# Machine-learning estimates for known or invented materials (not calculations)

crystal, symmetry, theory, me* [m_0]
MgHg3S4, Immm, ML-r²SCAN+rVV10, 0.125